Surrogate-model predictions

P42/mnm SnO2(101) on Pnma Sr2Sn(100) by ML-predicted r2SCAN+rVV10 → work of separation per unit area 2.1 J/m²
Pm$\bar{3}$m NbRh$_{3}$(110) with a Fm$\bar{3}$m Cu(110) overlayer by ML-predicted r2SCAN+rVV10 → work of separation per unit area 3.8 J/m²
film of Zn(0001) on Sr-terminated SrZrO$_{3}$(101) (orthorhombic perovskite structure) by ML-predicted r2SCAN+rVV10 (remark: this method failed a lab check: a work of adhesion's change between two substrates) → interface separation energy 0.9 J/m²
film of Os(0001) on LaAlO$_{3}$(11$\bar{2}$0) (rhombohedral perovskite structure) by ML-predicted r2SCAN+rVV10 (remark: this method failed a lab check: a work of adhesion's change between two substrates) → interface separation energy 1.5 J/m²
Pmc2$_{1}$ ScAlN$_{2}$(010) [wurtzite (10-10)] with an I4$_{1}$/amd YSi$_{2}$(103) overlayer by ML-predicted r2SCAN+rVV10 (remark: this method failed a lab check: work of separation) → work of separation per unit area 1.6 J/m²
R$\bar{3}$m RbErS$_{2}$(10$\bar{1}$4) with a P6$_{3}$/mmc Hf(10$\bar{1}$0) overlayer by ML-predicted r2SCAN+rVV10 (remark: this method failed a lab check: work of separation) → work of separation per unit area 1.3 J/m²
P6$_{3}$/mmc CuScO$_{2}$(10$\bar{1}$0) with a Cmcm BaPdS$_{2}$(110) overlayer by ML-predicted r2SCAN+rVV10 → work of separation per unit area 0.5 J/m²
Pm-3m YZn(110) on P63/mcm Nb5N6(0001) by ML-predicted r2SCAN+rVV10 → work of separation per unit area 2.4 J/m²
P63/mmc Hf(10-10) on Fm-3m PbTe(100) by ML-predicted r2SCAN+rVV10 (remark: this method failed a lab check: work of separation) → work of separation per unit area 2.2 J/m²
Pm$\bar{3}$m RbHgF$_{3}$(110) with an I4/mmm La$_{2}$O$_{2}$Te(103) overlayer by ML-predicted r2SCAN+rVV10 → work of separation per unit area 1.4 J/m²
P6$_{3}$/mmc Mg(10$\bar{1}$1) with an I4/m Ti$_{5}$Te$_{4}$(100) overlayer by ML-predicted r2SCAN+rVV10 → work of separation per unit area 0.6 J/m²
R$\bar{3}$m NaTmS$_{2}$(10$\bar{1}$4) with a P4$_{2}$/mnm CrO$_{2}$(101) overlayer by ML-predicted r2SCAN+rVV10 (remark: this method failed a lab check: work of separation) → work of separation per unit area 1.1 J/m²